Values estimated by a neural network for materials that may not exist:

At the ML-DFT (r2SCAN) level, ordered K<sub>0.5</sub>Rb<sub>0.5</sub>NbB<sub>2</sub>O<sub>6</sub> (Pna2<sub>1</sub>, no. 33) shows a phonon contribution to the Helmholtz free energy (T = 200 K) of 84 meV per atom.
At the ML-DFT (r2SCAN) level, Fe<sub>2</sub>MnIn (I4mm, no. 107) shows a maximum local spin magnetic moment μ<sub>spin</sub> within a sphere of 3.6 μB.
At the ML-r2SCAN+rVV10 level, non-crystalline Si-B-Te-O-N (cation ratio Si:B:Te = 90:6:4, N/(N+O) = 0.45) (remark: a learned potential made the glass) shows an average cation coordination number of 4.0.
At the ML-r2SCAN + spin-orbit coupling level, Li<sub>3</sub>YO<sub>3</sub> (I4<sub>1</sub>22, no. 98) shows a conduction band spin splitting parameter α<sub>c</sub> of 0.065 eV Å.
According to ML-DFT (r2SCAN), Y2Ni3PtGe4 (P-4m2) has a Poisson's ratio of 0.33.
According to ML-DFT (r2SCAN), La<sub>16</sub>Al<sub>18</sub>In<sub>2</sub>FeRu<sub>3</sub> (Cmmm, no. 65) has a cohesive energy including spin-orbit coupling of 4.3 eV/atom.
According to ML-r2SCAN + spin-orbit coupling, Zr<sub>3</sub>H<sub>9</sub>IN<sub>6</sub>O (P-1, no. 2) has an E<sub>g</sub> (r2SCAN+SOC) of 2.7 eV.
At the ML-DFT (r2SCAN) level, YMoN<sub>2</sub> (Pnma, no. 62) shows a mean interband ε″ (800–2500 nm) of 11.